# Properties predicted by machine learning for possibly hypothetical materials

At the ML-HSE06 hybrid DFT level, Dy2SnRh9C3 [Ibam] (remark: 4f levels left out) shows a predicted band gap of 0.00 eV.
According to ML-HSE06 hybrid DFT, Sr2BiIrO6 [P21/c, #14] has a predicted band gap of 0.99 eV.
At the ML-HSE06 hybrid DFT level, CaBe4O8 [P-1, #2] shows a predicted band gap of 5.38 eV.
At the ML-HSE06 hybrid DFT level, La2Ni2Rh [Immm, #71] shows a predicted band gap of 0.00 eV.
According to ML-DD-RSH-CAM, B2Te3As4Se6 [P-31m, #162] has a predicted band gap of 0.90 eV.
According to ML-HSE06 hybrid DFT, RbRa4Al5AsP7 [P21/m, #11] has a predicted band gap of 1.60 eV.
According to ML-HSE06 hybrid DFT, La5YTaBS7 [R-3m, #166] has a predicted band gap of 0.00 eV.
According to ML-HSE06 hybrid DFT, H3Mg2IrO6 [C2/m] has a predicted band gap of 1.50 eV.
According to ML-HSE06 hybrid DFT, Cr2OTe [P21/m, #11] has a predicted band gap of 0.51 eV.
According to ML-HSE06 hybrid DFT, Ba2CaCr3Sb2S12O3 [P312] has a predicted band gap of 1.89 eV.
At the ML-HSE06 hybrid DFT level, Ba3CrTi2O9 [C2/m, #12] shows a predicted band gap of 1.80 eV.
According to ML-HSE06 hybrid DFT, Mg2PO2F9 [P42/m, #84] has a predicted band gap of 7.17 eV.
At the ML-HSE06 hybrid DFT level, Bi3ScO6 [Ia-3, #206] shows a predicted band gap of 3.16 eV.
At the ML-HSE06 hybrid DFT level, Ba4AuN3 [Cmcm, #63] shows a predicted band gap of 0.69 eV.
At the ML-HSE06 hybrid DFT level, Ge2O2F3 [C2/c, #15] shows a predicted band gap of 4.27 eV.
At the ML-GW (G₀W₀@r2SCAN) level, Al4Hf3O12 [P21212] shows a predicted band gap of 7.30 eV.
According to ML-HSE06 hybrid DFT, Na2SiGeAs3 [Cm, #8] has a predicted band gap of 1.48 eV.
According to ML-DD-r2SCANH with spin-orbit coupling, Rb3MnH5 [I4/mcm, #140] has a predicted band gap of 5.39 eV.
At the ML-HSE06 hybrid DFT level, Y7Th2C3N3F6 [Cm, #8] shows a predicted band gap of 0.00 eV.
According to ML-HSE06 hybrid DFT, Sr2YCoO5 [P4/mmm] has a predicted band gap of 2.14 eV.
According to ML-HSE06 hybrid DFT, MgPtTaO6 [Pm, #6] has a predicted band gap of 0.21 eV.
According to ML-HSE06 hybrid DFT, Ba4LiO [Cmcm, #63] has a predicted band gap of 0.00 eV.
At the ML-HSE06 hybrid DFT level, Cs4Ta7Se14 [P63/m, #176] shows a predicted band gap of 0.00 eV.
According to ML-HSE06 hybrid DFT, Ba3HfS3N2O7 [P63/mcm] has a predicted band gap of 3.57 eV.